# Estimates from a network trained on simulations

[ML-G0W0@HSE06 with spin-orbit coupling] CsCaI3 (Cmcm): estimated E_gap = 5.93 eV
[ML-DFT-HSE06] Mo₅P₂O₁₅ (C2): estimated E_gap = 1.19 eV
[ML-DFT-HSE06] SrPtInSi₂ (I4mm): estimated E_gap = 0.00 eV
[ML-DFT-HSE06] B₂O₃ (P6₃): estimated E_gap = 9.29 eV
[ML-DFT-HSE06] SnH (P3̄m1): estimated E_gap = 0.53 eV
[ML-DFT-HSE06] Hf₁₈Cr₃Si₂AgSb₉ (P4/mmm): estimated E_gap = 0.00 eV
[ML-HSEsol] Bi₃SbSe₃ (Cmmm): estimated E_gap = 0.00 eV
[ML-GW (G0W0@r2SCAN)] Sc3Al3Te6As2 (P-1): estimated E_gap = 1.51 eV
[ML-DFT-HSE06] Cs₂Np₂Ag₅S₂F₅ (R3): estimated E_gap = 0.70 eV
[ML-DD-r2SCANH with spin-orbit coupling] Zn₂Cd₃Hg₃Se₈ (I4̄2m): estimated E_gap = 1.01 eV
[ML-DFT-HSE06] CuGaTi2O6 (C2/m): estimated E_gap = 2.52 eV
[ML-G0W0 with spin-orbit coupling] K2InSn2BiO6 (P4/n): estimated E_gap = 2.54 eV
[ML-G0W0 with spin-orbit coupling] ordered CaSe₀.₇₅Te₀.₂₅ (Pm3̄m): estimated E_gap = 3.29 eV
[ML-DFT-HSE06] RbHf₆(CN₂)₂F₂₁ (C2/m): estimated E_gap = 5.25 eV
[ML-DFT-HSE06] Mg₇FeO₈ (Fm3̄m): estimated E_gap = 3.66 eV
[ML-DFT-HSE06] CaRu₂Ge₂B (P4/mmm): estimated E_gap = 0.00 eV